Rough figures, taken from calculations and perturbed at random

When the nitrogen vacancy (V(N)) in wurtzite AlN [P6_3mc, hexagonal] is calculated with approximate HSE06, the transition level below conduction band (+2/+1) is 4.7 eV.
We ran approximate HSE06 on the sulfur-carbon pair (S(C)–C(i)) in diamond (C) (remark: the host may rearrange around S_C–C_i(0)) and found that its transition level below conduction band (+1/0) is 4.29 eV.
When the fluorine-tin pair (F(O)–Sn(In)) in monoclinic ZnGaInO4 [P2/m, monoclinic] (an ordered alloy) is calculated with approximate HSE06 (remark: at or just beyond a band edge in HSE06), the transition level below conduction band (+2/0) is -0.06 eV.
When the magnesium-sulfur pair (Mg(Hf)–S(O)) in m-HfO2 is calculated with approximate HSE06, the transition level below conduction band (+2/0) is 3.19 eV.
When the carbon-calcium pair (C(O)–Ca(Zr)) in monoclinic ZrO2 [P2_1/c, monoclinic] is calculated with approximate HSE06, the transition level below conduction band (-1/-2) is 1.57 eV.
We ran approximate HSE06 on the rhenium-vacancy pair (Re(Mo)–V(Mo)) in molybdenite (MoS2) [P6_3/mmc, hexagonal] (remark: Re_Mo–v_Mo(-3) may not be converged; at or just beyond a band edge in HSE06) and found that its transition level below conduction band (-2/-3) is -0.17 eV.
When sulfur substituting for oxygen (S(O)) in alpha-quartz GeO2 is calculated with approximate HSE06 (remark: the host may rearrange around S_O(+2)), the transition level below conduction band (+2/+1) is 3.83 eV.
When the nitrogen-nitrogen pair (N(O)–N(O)) in sinoite (Si2N2O) is calculated with approximate HSE06, the transition level below conduction band (0/-2) is 3.97 eV.
When the nitrogen-oxygen pair (N(C)–O(C)) in 4H-SiC is calculated with approximate HSE06, the transition level below conduction band (+2/+1) is 1.53 eV.
When Mg on Si's site next to interstitial Na in α-quartz SiO2 [P3221] is calculated with approximate HSE06 (remark: the host may rearrange around Mg_Si–Na_i(-3); Mg_Si–Na_i(-3) may not be converged; at or just beyond a band edge in HSE06), the transition level below conduction band (-1/-3) is -0.65 eV.